Machine-learning estimates for materials that may not exist (not first-principles results):

We ran ML-HSE on the (011) surface of SmBiW2O9 [Pnma] (from the bulk band edges) (remark: 4f levels left out) and found that its VBM depth below vacuum is 7.8 eV.